Learned estimates of DFT results for real and hypothetical materials (not calculations).

formula	symmetry	functional	N(EF) [per eV per atom]
monoclinic intermetallic MnMo3	P2/m	ML-DFT-r2SCAN	0.62
hexagonal yttrium zinc aluminum germanide (Y3ZnAl3Ge2)	P6422	ML-DFT-r2SCAN	0.366
cubic barium palladium fluoride (BaPd4F12)	Im-3m	ML-DFT-r2SCAN	0.137
rhombohedral La7Co2Si7BRh7	R-3m	ML-DFT-r2SCAN	0.438
triclinic intermetallic CuAu3Ga	P-1	ML-DFT-r2SCAN	0.265
tetragonal hafnium chromium silicide (Hf2Cr3Si)	P4mm	ML-DFT-r2SCAN	0.68
triclinic Ba2In2Sb2P	P-1	ML-r2SCAN+rVV10	0.231
rhombohedral intermetallic Sr2Sn16In	R3m	ML-DFT-r2SCAN	0.290